Machine-learning estimates, not calculations

Pm-3m TmTl(111) on R-3m B6P(01-12) by surrogate r2SCAN+rVV10 (remark: this method failed a lab check: work of separation) => work of separation W_sep 2.65 J m⁻²
SrMg2Bi2(0001)/rhombohedral Al2O3(0001) by surrogate r2SCAN+rVV10 => work of separation W_sep 2.13 J m⁻²
Pm-3m LuPd(100) on Pm-3m MgPd(110) by surrogate r2SCAN+rVV10 => work of separation W_sep 2.59 J m⁻²
Co2Al9(001)/LaSF(001) by surrogate r2SCAN+rVV10 (remark: this method failed a lab check: work of separation) => work of separation W_sep 1.06 J m⁻²
ZnO(10-10)/RbLaO2(10-14) by surrogate r2SCAN+rVV10 => work of separation W_sep 0.95 J m⁻²
ZrB2(0001)/AcH2(111) by surrogate r2SCAN+rVV10 => work of separation W_sep 2.78 J m⁻²
TiAl3(101)/TaB2(0001) by surrogate r2SCAN+rVV10 => work of separation W_sep 4.11 J m⁻²
AgBr(100)/cubic CuI(100) by surrogate r2SCAN+rVV10 => work of separation W_sep 0.58 J m⁻²
HoTl(111)/PdTe2(0001) by surrogate r2SCAN+rVV10 => work of separation W_sep 2.13 J m⁻²
NbRu(101)/AgCoO2(10-10) by surrogate r2SCAN+rVV10 (remark: this method failed a lab check: work of separation) => work of separation W_sep 3.03 J m⁻²
InP(110)/K2PtCl4(201) by surrogate r2SCAN+rVV10 => work of separation W_sep 0.27 J m⁻²
TiRe(111)/Mo(111) by surrogate r2SCAN+rVV10 => work of separation W_sep 7.94 J m⁻²
HfSe3(001)/AlP(100) by surrogate r2SCAN+rVV10 => work of separation W_sep 0.38 J m⁻²
Pnma PdGe(101) on C2/m TaAs2(20-1) by surrogate r2SCAN+rVV10 => work of separation W_sep 1.95 J m⁻²
Zn(0001)/Nb3Pt(111) by surrogate r2SCAN+rVV10 => work of separation W_sep 3.31 J m⁻²
Co2MnSi(110)/Zr3Te(100) by surrogate r2SCAN+rVV10 => work of separation W_sep 3.11 J m⁻²